# Values estimated by a neural network for real and hypothetical materials (not simulated directly)

compound  symmetry  case  functional  remark  result
monoclinic Al₂Zn₃La₂  C2/m  -  ML-r²SCAN  -  estimated E_gap 0.0 eV
melt-quenched amorphous GaSiSeS (atomic ratio Ga:Si:Se:S = 25:19:23:33)  -  -  ML-r²SCAN with HSE06's shift  a learned potential made the glass; this method failed a lab check  estimated Tauc band gap 2.0 eV
LuAu2In  P-4m2  -  ML-r²SCAN  -  shear modulus of elasticity 25 GPa
PbSnO3/KTa0.5Nb0.5O3 on Ba0.5Sr0.5ZrO3(001)  -  -  an ML model of a dielectric-dependent hybrid + SOC  this method failed a lab check  VBO (PbSnO₃ relative to KTa₀.₅Nb₀.₅O₃) 0.2 eV
RbSeO2Br  P21/m  -  ML-r²SCAN  -  mh* 0.9 m_0
orthorhombic perovskite ScYO₃  -  substitutional zirconium impurity at the scandium site (ZrSc)  ML-r²SCAN with HSE06 band edges  further charges may be stable  (+1/0) defect level above the top of the valence band 5.4 eV
melt-quenched amorphous MgGeTeSe (atomic ratio Mg:Ge:Te:Se = 25:35:7:33)  -  -  ML-r²SCAN with HSE06's shift  a learned potential made the glass; this method failed a lab check  estimated Tauc band gap 1.3 eV
tetragonal ScSrN  P4/nmm  neutral nitrogen vacancy (VN), N-rich  ML-r²SCAN  -  E_f 4.2 eV